amorphous Ta₂O₅-SiO₂-HfO₂ (molar ratio 30.7:40.5:28.8)
functional: ML-r²SCAN
remark: a learned potential made the glass
static relative permittivity εr: 11.5

amorphous As77Ga15Y8 oxide
functional: ML-r²SCAN
remark: a learned potential made the glass
static relative permittivity εr: 8.9